README: all listed values are machine-learned estimates of what the stated method would give and should not be cited as calculations or measurements. Some random noise has been added.

ML-predicted r²SCAN+rVV10 | RuAl(110) on MoB(112) with 2.6 atoms of chromium per square nanometre between them (remark: this method has passed no lab check, and failed one on pairs that react) | work of separation | 4.0 J/m²
If ML-predicted r²SCAN+rVV10 is used for Cu(001) deposited over 0.29 ML of chlorine on RuB2(110) (remark: this method has passed no lab check, and failed one on pairs that react), the resulting work of separation (relaxed, with the impurity staying on whichever surface gives the lower energy) is 1.3 J/m².
The ML-predicted hybrid DFT (HSE06) binding energy (positive if they attract) (between neutral defects) for interstitial Co next to interstitial vanadium in monoclinic ZrO2 (P21/c) is about 0.1 eV.
Our ML-predicted DFT (r2SCAN) estimate of the segregation energy (final minus initial energy as the dopant leaves the semiconductor interior for the best interface site) for a single sulfur interstitial at the interface between ScIr and Si(111) (remark: an idealized interface) is -2.9 eV.
Applied to YZn on Si(110) with one lithium atom in an interstitial position at the interface (remark: an idealized interface), ML-predicted DFT (r2SCAN) gives the dopant segregation energy as -0.30 eV.
